Values estimated by a neural network for real and hypothetical materials (not calculations).

When body-centered tetragonal In (110) deposited on rhombohedral PdCoO2 (01-12) is calculated with ML-r²SCAN+rVV10, the contact potential is -1.0 eV. When AuMo2O8Rb in P-1, no. 2 is calculated with ML-r2SCAN meta-GGA, the elastic constant (C44) is 15 GPa.